the largely disordered AlCa–a-HfO₂ interface, with 7 interfacial O atoms per nm² was studied in ML-r2SCAN meta-GGA (remark: a learned potential made the glass; this method failed a lab check), where its effective work function of the metal on the dielectric equals 3.31 eV.
an Y₀.₅Bi₀.₅ScO₃/SrHf₀.₂₅Sn₀.₇₅O₃ heterostructure on PbSnO₃(001) was studied in an ML model of a dielectric-dependent hybrid + SOC (remark: this method failed a lab check), where its conduction band discontinuity ΔE_c (positive if higher in the second layer) equals -0.23 eV.
Within ML-r2SCAN with HSE06 band edges, Sm on Ag's site in AgIn2PN4 [Pmn21] (remark: further charges may be stable; 4f levels left out) is found to have a trap level E_t − E_v (+1/0) of 1.74 eV.
an InGaAs (81.25% In)/In₀.₆₂₅Ga₀.₃₇₅As₀.₄₃₇₅P₀.₅₆₂₅ heterostructure on In₀.₉₃₇₅Al₀.₀₆₂₅As(001) was studied in ML-HSE06 + SOC (remark: this method failed a lab check), where its conduction band discontinuity ΔE_c (positive if higher in the second layer) equals 0.30 eV.
Within ML-r2SCAN+rVV10 with HSE06 band edges, MoP(101̄1) on a Si(100) substrate (remark: this method failed a lab check) is found to have an electron barrier height of 0.55 eV.
Within an ML model of a dielectric-dependent hybrid + SOC, a β-Al₁.₅In₀.₂₅Ga₀.₂₅O₃/β-AlGaO₃ heterostructure on β-AlIn₀.₂₅Ga₀.₇₅O₃(2̄01) (remark: this method failed a lab check) is found to have a valence band discontinuity ΔE_v (positive if higher in the first layer) of 0.03 eV.
N on C's site in InAl3C3 [P63/mmc] was studied in ML-HSE06 hybrid DFT (remark: further charges may be stable), where its trap level E_t − E_v (+1/0) equals 1.35 eV.
the TiC(001) (rock salt structure)/Rh(111) interface was studied in ML-r2SCAN+rVV10 (remark: this method failed a lab check), where its work of separation equals 3.74 J/m2.
Within ML-HSE06 hybrid DFT, an I-on-Ca antisite defect in Ca₉C₄I₄O₂₂ [Cm, no. 8] (remark: further charges may be stable) is found to have a trap level E_t − E_v (+1/0) of 1.36 eV.
A single Mg ↔ B site swap in MgB [Cmcm, no. 63] (charge: 0) was studied in ML-r2SCAN meta-GGA, where its total energy change on exchanging the positions of two nearby atoms equals 3.54 eV.
K₃TlCe₂S₆ [C2/m, no. 12] was studied in ML-r2SCAN+rVV10, where its shear modulus μ equals 20.2 GPa.
Within ML-r2SCAN meta-GGA, ScZr2RuAu2Al3 [Amm2] is found to have a Drude plasma energy ħΩ_p of 2.92 eV.
Within ML-r2SCAN meta-GGA, Ni₂Sn₃Au₃ [Immm, no. 71] is found to have a Drude plasma energy ħΩ_p of 5.45 eV.
Within ML-r2SCAN meta-GGA, Cu5Pd3Au5 [C2/m] is found to have a predicted band gap E_g of 0.00 eV.
amorphous Hf43Al31Sc26 oxide was studied in ML-r2SCAN+rVV10 (remark: a learned potential made the glass), where its density ρ equals 6.47 g/cc.
Within ML-r2SCAN+rVV10 with HSE06 band edges, PtCoO₂(0001) on a CdF₂(111) substrate (remark: this method failed a lab check) is found to have an electron barrier height of 0.59 eV.
Within ML-r2SCAN meta-GGA, RuRh₂Si₂ [I4/mmm, no. 139] (remark: without LO-TO splitting) is found to have a highest Γ-point phonon frequency of 390 cm⁻¹.
Within ML-r2SCAN meta-GGA, Fe₅AlSi₂ [P4/mmm, no. 123] is found to have a shear modulus μ of 107 GPa.
Sr₅Ba₃Te₈ [R3̄m, no. 166] was studied in ML-r2SCAN+rVV10 (remark: without LO-TO splitting), where its highest Γ-point phonon frequency equals 144 cm⁻¹.
Li3YSe3 [R-3] was studied in ML-r2SCAN meta-GGA, where its predicted band gap E_g equals 3.01 eV.
A Tb atom occupying a Hg lattice site in AgHg₂AlTe₄ [I4̄2m, no. 121] was studied in ML-r2SCAN+rVV10 with HSE06 band edges (remark: further charges may be stable; 4f levels left out), where its trap level E_t − E_v (+1/0) equals 0.95 eV.
Within ML-r2SCAN+rVV10, Cs₂BeBr₄ [P2₁/c, no. 14] is found to have a formation energy per atom of -1.76 eV atom⁻¹.
Within an ML model of the study of a defect (r2SCAN+rVV10, against HSE06's band edges), an interstitial H atom in ZnFe₃Te₄ [P6₃mc, no. 186] (remark: further charges may be stable) is found to have a formation energy of the defect with the Fermi level at mid-gap, under growth conditions that favour it of 1.30 eV.
Within ML-r2SCAN meta-GGA, a neutral missing O atom in Rb₂Ca₂UO₆ [P1, no. 1] (O-rich limit) is found to have a defect formation energy of 4.81 eV.